# Surrogate-model predictions for possibly hypothetical materials (not first-principles results)

Calculations on tetragonal intermetallic Mo3GaAl2 (P4/mmm) with ML-DFT-r2SCAN yield an interband ε2 at 0.5 eV of 54.

Calculations on cubic intermetallic TaZn7 (Fm-3m) with ML-DFT-r2SCAN yield an interband ε2 at 0.5 eV of 40.

Calculations on orthorhombic intermetallic LaCu2Zn (Pnma) with ML-DFT-r2SCAN yield an interband ε2 at 0.5 eV of 81.

With ML-DFT-r2SCAN, we obtain for orthorhombic holmium rhenium antimonide HoReSb4 (Pbam) an interband ε2 at 0.5 eV of 27.

With ML-DFT-r2SCAN, we obtain for orthorhombic intermetallic MnRuRhY (Pmn2_1) an interband ε2 at 0.5 eV of 71.

Calculations on orthorhombic intermetallic Zn3Ga2Al3 (Cmcm) with ML-DFT-r2SCAN yield an interband ε2 at 0.5 eV of 193.

With ML-DFT-r2SCAN, we obtain for orthorhombic intermetallic Rh6Cu5Sn (Cmmm) an interband ε2 at 0.5 eV of 102.

With ML-DFT-r2SCAN, we obtain for tetragonal intermetallic Pt4Cu3Mg (P4/mmm) an interband ε2 at 0.5 eV of 54.

Calculations on monoclinic intermetallic NbRh4Zn (P2_1) with ML-DFT-r2SCAN yield an interband ε2 at 0.5 eV of 91.

With ML-DFT-r2SCAN, we obtain for YGe5 (F-43m) an interband ε2 at 0.5 eV of 38.

Calculations on rhombohedral intermetallic GaAg5La2 (R3m) with ML-DFT-r2SCAN yield an interband ε2 at 0.5 eV of 84.

Calculations on tetragonal intermetallic CoRh2Ag (P4/mmm) with ML-DFT-r2SCAN yield an interband ε2 at 0.5 eV of 86.

With ML-DFT-r2SCAN, we obtain for Ca6Sc2Mn2InIr (Amm2) an interband ε2 at 0.5 eV of 51.

With ML-DFT-r2SCAN, we obtain for hexagonal intermetallic Y2Zn7Pd19Rh (P-6m2) an interband ε2 at 0.5 eV of 100.

Calculations on monoclinic strontium indium nitride Sr5In2N2 (C2/m) with ML-r2SCAN+rVV10 yield an interband ε2 at 0.5 eV of 8.

With ML-DFT-r2SCAN, we obtain for orthorhombic intermetallic Mg2Pd3Ga (Cmmm) an interband ε2 at 0.5 eV of 61.

Calculations on monoclinic Si8C2N3 (C2/m) with ML-DFT-r2SCAN yield an interband ε2 at 0.5 eV of 6.

Calculations on hexagonal intermetallic Ti2Ag3Al (P6_3/mmc) with ML-DFT-r2SCAN yield an interband ε2 at 0.5 eV of 63.

With ML-r2SCAN+rVV10, we obtain for Ca5Ta2N2 (C2/m) an interband ε2 at 0.5 eV of 37.

With ML-r2SCAN+rVV10, we obtain for tetragonal strontium indium oxide Sr10In4O3 (I4/mmm) an interband ε2 at 0.5 eV of 17.

With ML-DFT-r2SCAN, we obtain for hexagonal intermetallic Be3Nb3AlGa (P6_3mc) an interband ε2 at 0.5 eV of 59.

With ML-DFT-r2SCAN, we obtain for LuVBi2 (Pm-3m) an interband ε2 at 0.5 eV of 34.

Calculations on tetragonal intermetallic Pd5Ag (P4/mmm) with ML-DFT-r2SCAN yield an interband ε2 at 0.5 eV of 80.

Calculations on tetragonal intermetallic W4GaNi (P4/mcc) with ML-DFT-r2SCAN yield an interband ε2 at 0.5 eV of 62.